Surrogate-model predictions

* rhombohedral NaTmS2(0001)/tetragonal ScVO4(100) junction: ML-predicted r²SCAN+rVV10 work of separation (WoS) 0.44 J m-2
* rhombohedral Ti8C5(01-12)/TaN(10-10) (P-6m2) junction: ML-predicted r²SCAN+rVV10 work of separation (WoS) 2.37 J m-2
* tetragonal ZrAl3(001)/rhombohedral RbTmS2(0001) junction: ML-predicted r²SCAN+rVV10 (remark: this method failed a lab check: work of separation) work of separation (WoS) 0.28 J m-2
* tetragonal AgAlTe2(101)/cubic PbTe(110) junction: ML-predicted r²SCAN+rVV10 work of separation (WoS) 0.45 J m-2
* hexagonal NbGe2(10-10)/monoclinic Ni3Sn4(100) junction: ML-predicted r²SCAN+rVV10 work of separation (WoS) 2.93 J m-2
* orthorhombic YAlO3(110)/cubic BN(111)A junction: ML-predicted r²SCAN+rVV10 work of separation (WoS) 2.71 J m-2
* TiSi2(111) (Fddd)/cubic Rh(111) junction: ML-predicted r²SCAN+rVV10 work of separation (WoS) 4.42 J m-2
* cubic Ti3InN(100)/cubic KBr(100) junction: ML-predicted r²SCAN+rVV10 (remark: this method failed a lab check: work of separation) work of separation (WoS) 0.32 J m-2
* orthorhombic ZnO2H2(101)/cubic LiCl(100) junction: ML-predicted r²SCAN+rVV10 work of separation (WoS) 0.4 J m-2
* Cmcm NbB(010) on Pm-3m HoMg(100): ML-predicted r²SCAN+rVV10 work of separation (WoS) 3.16 J m-2
* cubic BaO(100)/orthorhombic InS(100) junction: ML-predicted r²SCAN+rVV10 work of separation (WoS) 0.38 J m-2
* tetragonal Mo2B(101)/cubic LuRh2(111) junction: ML-predicted r²SCAN+rVV10 work of separation (WoS) 4.63 J m-2
* hexagonal WC(10-10)/tetragonal YSi2(001) junction: ML-predicted r²SCAN+rVV10 work of separation (WoS) 3.56 J m-2
* trigonal HfTe2(0001)/cubic Fe(100) junction: ML-predicted r²SCAN+rVV10 work of separation (WoS) 1.05 J m-2
* P4/mmm TiAl(101) on Pnma ThS2(001): ML-predicted r²SCAN+rVV10 (remark: this method failed a lab check: work of separation) work of separation (WoS) 1.76 J m-2
* P63/mmc Co(10-10) on Fm-3m CaO(100): ML-predicted r²SCAN+rVV10 (remark: this method failed a lab check: work of separation) work of separation (WoS) 1.08 J m-2
* I4/mmm Sr4P2O(110) on I4/m Ga2Te5(100): ML-predicted r²SCAN+rVV10 work of separation (WoS) 0.63 J m-2
* rhombohedral Bi2Te3(0001)/rhombohedral BiI3(0001) junction: ML-predicted r²SCAN+rVV10 work of separation (WoS) 0.24 J m-2
* orthorhombic Ti6Ge5(110)/orthorhombic NiSb2(010) junction: ML-predicted r²SCAN+rVV10 work of separation (WoS) 2.11 J m-2
* hexagonal Ti2InN(0001)/tetragonal CaHI(001) junction: ML-predicted r²SCAN+rVV10 (remark: this method failed a lab check: work of separation) work of separation (WoS) 0.45 J m-2
* hexagonal TiB2(10-12)/orthorhombic NiSi(111) junction: ML-predicted r²SCAN+rVV10 work of separation (WoS) 4.21 J m-2
* tetragonal Nb4O5(201)/cubic Ba3SnO(111) junction: ML-predicted r²SCAN+rVV10 work of separation (WoS) 1.67 J m-2
* P63/mmc Pt2B(0001) on Fd-3m LaRh2(110): ML-predicted r²SCAN+rVV10 work of separation (WoS) 3.4 J m-2
* hexagonal Be(10-10)/orthorhombic Te2SO7(010) junction: ML-predicted r²SCAN+rVV10 (remark: this method failed a lab check: work of separation) work of separation (WoS) 0.66 J m-2